Estimates, from a fitted model

Columns: ML-estimated Debye temperature [K]; ML-estimated bulk modulus B [gigapascals]; ML-estimated formation enthalpy [eV/atom]
V₁.₆Fe₀.₄CrGa = 460 154 -0.21
NbSe₄ = 200 28.8 -0.61
Ta3CoSe6 = 240 83 -0.85
BaAuSb₂ = 190 48.1 -0.67
OFe₂ = 360 129 -0.80
Ti₂Ge₂Bi₂Ir₂O₁₅ = 370 124 -1.80
SmNiC₄ = 430 126 -0.15
YbPd2I = 160 64 -0.99